ML-r2SCAN with HSE06 band edges gives Ti on Cu's site in Ba4Cu3TiO9 (space group P21) (in the growth that favours it most) (remark: further charges may be stable) a formation energy ΔEf with the Fermi level at the center of the bandgap of 1.33 eV.
ML-r²SCAN predicts that the V-Fe-Pd compound V3FePd12 (space group P4/mmm) has a ΔHf of -0.23 eV per atom.
ML-r²SCAN gives MnMo4Ir3O19 (manganese molybdenum iridium oxide) (space group R3m) an incompressibility of 66 GPa.
ML-r2SCAN+rVV10 predicts that 1L MoSe2 in contact with TiSe2 has a Wad (unrelaxed) of 0.28 J/m2.
ML-r²SCAN predicts that LaPr2N3 (space group I-43d) has a me* of 0.34 m₀.
ML-r²SCAN gives Ba6CaAl4IrO15 (space group Pc) a ΔHf of -2.96 eV per atom.
ML-r²SCAN predicts that amorphous Al46Te43Y11 oxynitride with 28% N (remark: a learned potential made the glass) has an estimated band gap including tail states of 2.23 eV.
ML-r²SCAN predicts that Be5In2P2CN10 (space group Pmn21) has a κL (avg., isotopically pure, 300 K, r2SCAN-BTE) of 19.6 W m-1 K-1.
ML-r²SCAN gives a Ni3Ge/SiGe(001) stack an interfacial energy of 0.61 J/m2.
ML-r²SCAN predicts that the (10-14) facet of CaMnAs2 (calcium manganese arsenide) (space group R-3m) has a *NH3 adsorption energy ΔE from r2SCAN of -0.69 eV.
ML-r2SCAN+U predicts that V2SiO6 (space group Pnma) has a hole eff. mass of 8.5 m₀.
ML-r2SCAN+U gives hafnium trichloride (HfCl3) (space group P1) a me* of 3.8 m₀.
ML-r2SCAN+rVV10 with HSE06 band edges predicts that monolayer MoSe2 on ZrSiTe (remark: this method failed a lab check) has an n-type barrier height of 1.16 eV.
ML-r2SCAN+rVV10 predicts that a film of P6/mmm YGa2(10-11) on Pnma LaAsTe(001) (remark: this method failed a lab check) has a work of separation (WoS) of 1.18 J/m2.
ML-r²SCAN predicts that Sr3ZrMn3InRu4 (space group P4/mmm) has a Drude plasma frequency of 2.77 eV.
ML-r²SCAN predicts that Sr6MgZn2Sn12Sb9 (space group P-1) has an incompressibility of 38.7 GPa.
ML-r2SCAN+rVV10 predicts that BeGa2SnAs4 (beryllium gallium tin arsenide) (space group I-4) has an incompressibility of 72 GPa.
ML-r2SCAN+rVV10 with HSE06 band edges gives the I41/amd YSi2(103)/P-3m1 Mg3Sb2(0001) interface (remark: this method failed a lab check) an n-type barrier height of 0.45 eV.
ML-r2SCAN+rVV10 gives Hg8H6S4BrClO2 (space group Pmc21) a hole eff. mass of 1.63 m₀.
ML-r²SCAN gives amorphous Y46C14N35H5 (density 2.424 g/cm³) (remark: a learned potential made the glass) a low-frequency dielectric constant of 17.7.
ML-r2SCAN+rVV10 with HSE06 band edges gives Cmc21 Si2N2O(100) on Fm-3m CaO(100) a band offset VBM(Si2N2O) − VBM(CaO) of -2.19 eV.
ML-r2SCAN with hybrid band edges gives the a-Hf0.6Si0.4O1.22P0.52/1L MoS2 heterojunction (remark: a learned potential made the glass; this method failed a lab check) an electron injection barrier of 1.72 eV.
ML-PBEsol gives the (001) facet of Mn9CdCo3Sb2As12 (space group P-4m2) an E_vac − EF of 4.70 eV.
ML-r²SCAN predicts that TlMnP3S6 (space group P31c) (remark: without LO-TO splitting) has a highest Γ-point phonon frequency of 582 1/cm.